Surrogate-model predictions for possibly hypothetical materials (not simulated directly):

Calculations on a dilute Zn solute in Bi (R-3m) with ML-r2SCAN+rVV10 yield an enthalpy of solution from the pure element of 0.89 eV.
Calculations on the CoAl(110)/scheelite-structured CaWO₄(001) interface with ML-r2SCAN+rVV10 with HSE06 band edges yield a Schottky barrier to the conduction band of 1.23 eV.
Calculations on Al and Co on each other's sites in ZnCo2Al9 (P6/mmm) (charge: 0) with ML-DFT (r2SCAN) yield a site-exchange energy for two neighboring atoms of 2.80 eV.
With ML-DFT (r2SCAN), we obtain for monoclinic Ba₂Y₃ZrScPtO₁₂ (Cm) (remark: without LO-TO splitting) a highest phonon wavenumber at q = 0 (without LO–TO splitting) of 714 cm^-1.
With ML-DFT (r2SCAN), we obtain for Y4Zn3Mg (Pmmm) a G-modulus of 35.3 GPa.
Calculations on AuGa on Si(111), with segregated Y with ML-DFT (r2SCAN) yield an interfacial energy of 0.14 J m⁻².
Calculations on the (100) facet of orthorhombic Gd₂Ni₂O₅ (Pbam) with ML-r2SCAN+U yield an IP of 5.17 eV.
Calculations on cubic YbLi (Pm3̄m) with ML-DFT (PBEsol) yield an electrical resistivity at 300 K of 13.2 μΩ cm.